Machine-learning estimates, not calculations

{"formula": "zinc oxide", "sg": "P6₃mc", "case": "V_O-mediated I_O diffusion, wurtzite, q=+1", "xc": "surrogate DFT (r2SCAN)", "migration barrier [eV]": 2.72}
{"formula": "carbon", "sg": "Fd3̄m", "case": "V_C-mediated Bi_C diffusion, diamond-cubic, q=+1", "xc": "ML-predicted DFT (r2SCAN)", "migration barrier [eV]": 11.13}